Estimates, from a fitted model

# ML-estimated heat of formation [eV/atom]; ML-estimated bulk modulus K [GPa]; ML-estimated Debye temperature [K]; ML-estimated coefficient of thermal conductivity [W m⁻¹ K⁻¹]; ML-estimated atomic volume Ω [Å³ per atom]
CoN₃ | 0.52, 107, 533, 20.6, 10.31
Bi₀.₇PdPb₁.₃ | -0.25, 69, 152, 14.8, 24.1
Cr3As | -0.25, 126, 430, 6.4, 12.91
K₄Nb₂O₁₁Zr₂ | -3.00, 127, 527, 3.60, 14.18
AuTi₂ | -0.32, 144, 308, 28.7, 16.84
Ni₀.₉₇Al₀.₀₃ | -0.05, 187, 463, 112, 10.93
SbBr₅ (antimony pentabromide) | -0.47, 7.8, 107, 0.79, 36.6
TmRu | -0.49, 133, 258, 77, 18.62